## AgRhK2H6 (P-3m1)
ML-r²SCAN results
hole mass (along c): 1.54 m_e

## Tl2H2Br (R-3m)
ML-r2SCAN+rVV10 results
hole mass (along c): 0.52 m_e

## CuYBaSe3 (Cmcm)
ML-r2SCAN+rVV10 results
hole mass (along c): 1.16 m_e

## MgOsF6 (R-3)
ML-r²SCAN results
hole mass (along c): 15.1 m_e

## Rb2KWO3F3 (Fmm2)
ML-r²SCAN results
hole mass (along c): 5.3 m_e

## C14H12MgN6NiO2 (C2/c)
ML-r2SCAN+rVV10 results
hole mass (along c): 4.4 m_e

## GaYOS2 (Pmm2)
ML-r²SCAN results
hole mass (along c): 3.7 m_e

## Ga2CdO4 (Cmc2_1)
ML-r²SCAN results
hole mass (along c): 5.0 m_e